Surrogate-model predictions

compound  space group  system  method  remark  ε(+/0) − E<sub>v</sub> [eV]
monoclinic HfO2  P21/c  Sc on Hf's site next to Si on Hf's site  ML-predicted HSE06  shallow levels aren't counted  0.5